Estimates, from a fitted model

Columns: ML-estimated band gap [eV]; ML-estimated heat of formation [eV/atom]; ML-estimated high-frequency dielectric constant; ML-estimated bulk modulus B [GPa]
BaSeF is 2.1 -2.9 3.83 43.0
ErV1.8P0.2BiO8 is 2.7 -2.6 4.74 116
Sr2Cr4H2Se9 is 1.1 -1.0 8.1 45.6
LiYbH3 is 1.3 -0.62 6.4 48.9
Se0.7S0.3 is 2.1 0.00 7.1 13.2
Cs3SnS4 is 3.1 -1.2 3.56 16.2
Li2Ti6S13 is 0.63 -1.5 11.0 56
Ca2LaTaO6 is 4.7 -3.5 4.12 136
Ga1.96Zn0.04O3 is 5.0 -2.3 3.54 190
LiCu3HfSe4 (space group P-43m) is 2.3 -0.8 6.0 48.9
K3MoO4F is 4.7 -2.4 2.58 28.7
AsGa2O2 is 1.6 -1.5 6.4 75
Ag2CoGeO4 is 2.0 -1.1 4.16 96
K3Ti(NO3)F6 is 4.1 -2.6 2.18 24.2
GeSe0.64S0.36 is 1.3 -0.31 12.7 38.3
K2TaLiS4 is 3.2 -1.4 3.77 17.8